Crystal; Theory; Interface energy [J/m2]
Ga2AsSb(110) with a Hf2Ga3 overlayer; ML-r²SCAN; 0.87
β-Ga2O3(-201) with an ErSi overlayer; ML-r²SCAN; -4.66
InGaAs2(110) with a WSi2 overlayer; ML-r²SCAN; 1.89
ZnO(10-10) with a Ta2B overlayer; ML-r²SCAN; 0.36
Nb3Ga on O-terminated diamond(111); ML-r²SCAN; -4.80
GaAs(001) with a Nb3Pb overlayer; ML-r²SCAN; 0.39
MoAl5 on 6H-SiC(0001); ML-r²SCAN; 1.74
AlGaAs2(001) with a ScZn overlayer; ML-r²SCAN; -0.54